Estimates, from a fitted model

Table. ML-estimated index of refraction.
K₂MnNaF₆ | 1.4
FeGeBeHO₅ (P2₁/c) | 1.9
As₄Rb₂Se₇ | 2.8
BiH₃ | 2.7
TaNaH₆ (P4₂/mcm) | 1.9
Cs₂CuCl₄H₄O₂ | 1.6
PtAg₂F₆ | 1.7
LaSiTaO₆ | 2.0
Te3P2H4O9 | 1.9
Sb₂SeCl₁₂ | 1.9
AgIn₂I₆Br | 2.2
N₂H₈PbF₆ | 1.5
PbRbF₃ | 1.6
As₀.₂BO₁₇P₁.₈Pr₇ | 1.9
FeSi₂Ag₂AuO₈ | 2.1
Cs₂Ca₂Cr₃O₁₂ | 1.8
Co₂MgS₄ | 3.1
SrNa₂S₂O₈ | 1.5
VLiK₂F₆ | 1.5
Tm₀.₇Pr₀.₃In₃Ga₄O₁₂ | 2.0
PbNi₂O₄ | 2.5
Lu₀.₇Tm₀.₃VO₄ | 2.0
MgK₂H₁₂Se₂O₁₄ | 1.5
GeZr₂O₆ | 2.1
Mg₂Cs₂O₁₂Te₃ | 1.8
Rb₂Mg₂Mo₃O₁₂ | 1.7
Sb₂SeCl₁₄ (P2₁/c) | 1.9
SnH₄Se₂O₁₀ | 1.7
N₂H₈Mg₂Cr₃O₁₂ | 1.7
TlYS₂ | 2.7
Zn₀.₅Cd₀.₅GeP₂ | 3.2
K2Zn2Cr3S12 | 2.5